Estimated by a model fitted to DFT

estimated HSE06 gives the 1NN complex of Sr on the W sublattice with Sr substituting for W in 2H-WSe2 [P63/mmc] a defect-pair binding energy for Sr_W(0) + Sr_W(0) → Sr_W–Sr_W(0) of 2.34 eV. ML-estimated HSE06 predicts that a single Lu atom replacing B and As at a site normally held by B on neighbouring sites in bulk hexagonal BN has a complex binding energy, As_B(+2) + Lu_B(0) → As_B–Lu_B(+2) of 0.57 eV.